| formula | theory | remark | hole barrier from the first layer into the second [eV] |
|---|---|---|---|
| β-Al0.75Ga1.25O3/β-Al0.5In0.25Ga1.25O3, pseudomorphic on β-Al0.75Ga1.25O3(010) | an ML model of a dielectric-dependent hybrid with spin–orbit coupling | this method failed a lab check | -0.11 |